A fitted model's guesses for known or invented materials (not simulated directly)

We ran ML-hybrid DFT (HSE06) on Sr₇P₅At₃Pb₂ in C2/c and found that its predicted bandgap is 1.6 eV.
When Rb₁₀PoGe₃S₃O₇ in C2/c is calculated with ML-hybrid DFT (HSE06), the predicted bandgap is 2.7 eV.
When Tl2SnO3 in P-1 is calculated with ML-HSEsol, the predicted bandgap is 2.0 eV.
When MgNa₂Si₅O₁₂ clinopyroxene is calculated with ML-hybrid DFT (HSE06), the predicted bandgap is 7.0 eV.